Output of a DFT surrogate for known or invented materials

potassium tin oxide (K$_{2}$Sn$_{2}$O$_{3}$) in R$\bar{3}$m, (10$\bar{1}$7) slab, from the bulk band edges / ML-r²SCAN / E$_{vac}$ − E$_{VBM}$ 2.9 eV
KNaSe$_{2}$O$_{7}$ in P$\bar{1}$, (010) slab, from the bulk band edges / ML-HSE06 / E$_{vac}$ − E$_{VBM}$ 8.8 eV
Li$_{8}$Tl$_{3}$Sb$_{3}$O$_{18}$ in P2$_{1}$/c, (21$\bar{1}$) slab, from the bulk band edges / ML-HSE06 / E$_{vac}$ − E$_{VBM}$ 7.1 eV
arsenic trioxide in Iba2, (111) slab, from the bulk band edges / ML-r²SCAN+U / E$_{vac}$ − E$_{VBM}$ 6.3 eV
gallium protactinium nitride (GaPa$_{3}$N$_{6}$) in Cmc2$_{1}$, (100) slab, from the bulk band edges / ML-r²SCAN / E$_{vac}$ − E$_{VBM}$ 4.3 eV
cadmium nickel chromium sulfide (Cd$_{3}$NiCr$_{8}$S$_{16}$) in Cmc2$_{1}$, (110) slab, from the bulk band edges / ML-r²SCAN / E$_{vac}$ − E$_{VBM}$ 5.4 eV
Cs$_{2}$Se$_{2}$O$_{6}$ in P6$_{3}$mc, (11$\bar{2}$0) slab, from the bulk band edges / ML-r²SCAN / E$_{vac}$ − E$_{VBM}$ 6.9 eV
BaSnSiO$_{5}$ in C2/c, (100) slab, from the bulk band edges / ML-r²SCAN / E$_{vac}$ − E$_{VBM}$ 6.4 eV